Compound, Space group, Theory, Result
Sc2GeS4, Fd-3m, ML-r2SCAN+rVV10, splitting between the lowest and second-lowest conduction bands 0.0 eV
ZrCuCsSeS2, Cmcm, ML-r2SCAN, electronic band gap at the r2SCAN level without SOC 0.5 eV
ZrCoRhAl, F-43m, ML-r2SCAN, compressional wave velocity 6.0 km s⁻¹
CoAcH6, R-3m, ML-r2SCAN, splitting between the lowest and second-lowest conduction bands 1.7 eV
Y4PSe3, I4/mmm, ML-r2SCAN, bare intraband plasma frequency ħω_p 5.0 eV
LaNiZnGa, R3m, ML-r2SCAN, "ωp,max 4.5 eV"
ordered PbTe0.5S0.5, P-6m2, ML-r2SCAN+rVV10, conduction-band effective mass parallel to the ab plane 0.26 m_0
Ga2RhSc, P21, ML-r2SCAN, bare intraband plasma frequency ħω_p 3.4 eV
Cu9TiZn2, P2, ML-r2SCAN, total DOS at the Fermi energy calculated with SOC 0.41 per eV per atom
TaVO5, P21/c, ML-r2SCAN shifted to the HSE06 gap, birefringence at 589 nm 0.023
GeBPS6N10, C2, ML-r2SCAN, effective d33 along the optimum direction 3 pC/N
Ag3Pd4, I4/mmm, ML-r2SCAN, interband contribution to ε2 at 1.25 eV 24